ML estimates for real and hypothetical materials (not first-principles results):

ML-r2SCAN+rVV10 with HSE06 band edges run on Sb2Te2Se [R-3m], Y substitutional on Te (Y(Te)), in the growth that favours it most (remark: further charges may be stable) finished: formation energy with Fermi level in mid gap = 1.71 eV